The numbers that follow are not calculations or measurements: all are machine-learned estimates of what the specified method would give. Some random noise has been added.

The table lists the estimated r²SCAN relaxed work of adhesion for Cr(110) bonded to HfO2(101) (tetragonal zirconia structure) with 14.3 atoms/nm² of H in between (remark: not checked against measurements) as 0.4 J m-2.
For the binding energy (positive if they attract) (between neutral defects) of the Ni-Cu pair (Ni_i–Cu_Ti) in rutile titanium dioxide (P4_2/mnm), estimated HSE yields 3.84 eV.
This section concerns a nearest-neighbor C_O–Zrᵢ pair in wurtzite ZnO (P6₃mc, no. 186), whose E_bind (energy cost of separating the pair) for neutral defects in estimated HSE is 4.00 eV.
What does estimated r²SCAN give for the interfacial work of separation of a film of Ru(0001) on MoO3(100) (molybdite structure) with a sheet density of 1.0e15 C atoms per cm² at the interface (remark: not checked against measurements)? 0.95 J m-2.
Estimated HSE puts the binding energy (positive if they attract) (between neutral defects) for a ruthenium–boron defect pair (Ru_i–B_i) in zincblende CSi at 2.2 eV.
Density functional theory with estimated HSE puts the binding energy (positive if they attract) (between neutral defects) for a scandium-vacancy complex in Si at 3.7 eV.
Method: estimated r2SCAN+rVV10; property: interfacial work of separation; structure: Sb(0001)/B-terminated ScB2(11-21) (aluminium diboride structure) with 11.5 F atoms per square nanometre between film and substrate (remark: this method has passed no lab check, and failed one on pairs that react); value: 0.2 J m-2.
The estimated r²SCAN data give the segregation energy per dopant atom for Be on the Si sublattice located at the Si(111)/Yb boundary (remark: an idealized interface) as about -1.2 eV.
According to estimated HSE, the pairing energy for neutral pair from neutral constituents (positive if bound) for interstitial hafnium adjacent to interstitial hafnium (Hf_{i}–Hf_{i}) in zinc-blende Si0.5Ge0.5 (F-43m, #216, ordered alloy structure) equals about 1.67 eV.
With the estimated HSE functional, the binding energy (positive if bound) for neutral defects for the Sc–Si complex (Sc_{i}–Si_{In}) in CuAu-type In0.5Ga0.5As (an ordered alloy) works out to -0.4 eV.
[estimated HSE] The interstitial trapping energy for a monovacancy with one Mg substituted in its first shell in silicon with a single Ti interstitial attached (remark: all defects neutral) is about 2.33 eV.
The estimated r2SCAN+rVV10 number for the work of separation of the interface between In(101) and ZrC(001) (rock salt structure) containing a sheet density of 6.3e14 F atoms per cm² (remark: this method has passed no lab check, and failed one on pairs that react) is about 1.7 J m-2.
The binding energy (positive if they attract) (between neutral defects) obtained with estimated HSE for Ag on Ge's site next to Sr on Ge's site in diamond-cubic Ge (Fd-3m) is about 1.9 eV.
